Predictions of a model fitted to DFT for real and hypothetical materials (not simulated directly):

crystal  theory  remark  work of separation [J/m²]
N-terminated ε-Fe2N-structured Ta2N (0001)/Pb (111) interface  ML-r²SCAN+rVV10  this method failed a lab check  0.81
MnP-structured NiGe (111)/K (110) interface  ML-r²SCAN+rVV10  this method failed a lab check  1.22
rutile-structured MgF2 (110)/Sn (100) interface  ML-r²SCAN+rVV10  this method failed a lab check  0.37
rock salt-structured TiC (001)/Au (001) interface  ML-r²SCAN+rVV10  this method failed a lab check  2.04
B-terminated aluminium diboride-structured HfB2 (0001)/Au (111) interface  ML-r²SCAN+rVV10  this method failed a lab check  2.84
RuAl(110) on ZrSi2(001) (C49 structure)  ML-r²SCAN+rVV10  this method failed a lab check  3.81
Cr(110) on LaInO3(010) (orthorhombic perovskite structure)  ML-r²SCAN+rVV10  this method failed a lab check  3.26
Al-terminated 211 MAX-structured Nb2AlC (0001)/RuAl (110) interface  ML-r²SCAN+rVV10  this method failed a lab check  4.16
W(110) on Ni2B(101) (CuAl2 structure)  ML-r²SCAN+rVV10  this method failed a lab check  5.22
GeO2 (100) (rutile type)/NiAl (110) interface  ML-r²SCAN+rVV10  this method failed a lab check  1.27
rhombohedral perovskite-structured LaAlO3 (11−20)/Pt (001) interface  ML-r²SCAN+rVV10  this method failed a lab check  1.51
Sr-terminated cubic perovskite-structured SrMoO3 (001)/Pt (111) interface  ML-r²SCAN+rVV10  this method failed a lab check  1.87
α-MoB-structured WB (112)/AgMg (110) interface  ML-r²SCAN+rVV10  this method failed a lab check  2.45
rock salt-structured LiF (110)/La (111) interface  ML-r²SCAN+rVV10  this method failed a lab check  0.64
Hf(0001) on SiC(11−20) (4H structure)  ML-r²SCAN+rVV10  this method failed a lab check  4.14
Rh(001) on CaTiO3(100) (orthorhombic perovskite structure)  ML-r²SCAN+rVV10  this method failed a lab check  1.49
FeSi-structured CoSi (110)/Al (111) interface  ML-r²SCAN+rVV10  this method failed a lab check  2.32
Pb(111) on TiSi(001) (FeB structure)  ML-r²SCAN+rVV10  this method failed a lab check  1.33
MnP-structured NiGe (111)/Ta (110) interface  ML-r²SCAN+rVV10  this method failed a lab check  3.94
Ti-terminated 312 MAX-structured Ti3SiC2 (0001)/Ni (001) interface  ML-r²SCAN+rVV10  this method failed a lab check  5.47
fluorite-structured CeO2 (110)/Tl (0001) interface  ML-r²SCAN+rVV10  this method failed a lab check  0.87
bixbyite-structured Y2O3 (110)/Sn (100) interface  ML-r²SCAN+rVV10  this method failed a lab check  0.84
Ga(010) on BN(110) (zinc blende structure)  ML-r²SCAN+rVV10  this method failed a lab check  0.84
Os(0001) on MgB-ended MgB2(10−14) (aluminium diboride structure)  ML-r²SCAN+rVV10  this method failed a lab check  3.49
fluorite-structured NiSi2 (110)/AgMg (110) interface  ML-r²SCAN+rVV10  this method failed a lab check  2.06
Co2Si-structured Ni2Si (210)/Rh (111) interface  ML-r²SCAN+rVV10  this method failed a lab check  4.50
TiO2 (101) (anatase type)/Cu3Au (111) interface  ML-r²SCAN+rVV10  this method failed a lab check  0.72
Ru(0001) on ZnGa2O4(001) (spinel structure)  ML-r²SCAN+rVV10  this method failed a lab check  1.49
rock salt-structured HfC (001)/Ir (111) interface  ML-r²SCAN+rVV10  this method failed a lab check  3.53
rhombohedral MoB2-structured MoB2 (01−12)/Cr (110) interface  ML-r²SCAN+rVV10  this method failed a lab check  4.06
B-terminated rhombohedral MoB2-structured MoB2 (0001)/Pd (111) interface  ML-r²SCAN+rVV10  this method failed a lab check  3.86
fluorite-structured ThO2 (110)/Au (111) interface  ML-r²SCAN+rVV10  this method failed a lab check  0.81